These calculated values have been blurred a little, so none is exact

| Compound | Symmetry | Case | Method | Remark | Result |
|---|---|---|---|---|---|
| monoclinic HfO2 | P2_1/c | N–Sn defect pair (N_i–Sn_Hf) | approximate HSE | - | (+/2+) double donor level below the conduction band 3.29 eV |
| C | Fd-3m | P on C's site next to P on C's site | approximate HSE | P_C–P_C(0) has rearranged away from the named sites; the host may rearrange around P_C–P_C(0) | (0/2+) transition level below the conduction band 2.57 eV |